Estimated by a model fitted to DFT

With surrogate HSE06, we obtain for Br in place of one O atom next to an extra, interstitial O atom in polar orthorhombic HfO2 (remark: shallow levels aren't counted) a transition level above valence band (+3/+1) of 0.96 eV.